Estimates, from a fitted model

For each compound: ML-estimated thermal conductivity [W/(m K)]; ML-estimated Debye temperature [K]; ML-estimated incompressibility [GPa]
TaI$_5$ 0.69 99 11.2
monoclinic SnPdSe$_3$ (No. 12) 3.43 170 27.8
orthorhombic SrAg$_2$SnTe$_4$ (No. 23) 0.486 140 29.1
CaGaTaO5 2.94 410 116
O$_8$TiW$_2$ 3.70 340 79
TlB3N4 10.0 480 118
Dy$_{2.9}$Er$_{0.1}$NbO$_7$ 0.96 430 141
SbAlO3 8.5 380 42.4
Sr$_{0.19}$Cd$_{0.81}$F$_2$ 1.54 320 91
Sm$_{0.9}$La$_{0.1}$Te 6.8 190 47.2
SrTb$_3$In$_2$H$_3$O$_{10}$ 1.56 390 119
RbNbB1.94Bi0.06O6 2.24 370 49.9
AuI$_3$ 0.71 100 13.0
Ag$_3$MoNO$_3$ 0.82 180 58
Al2SnO4 3.98 430 69
SmMgO$_3$ 4.56 510 148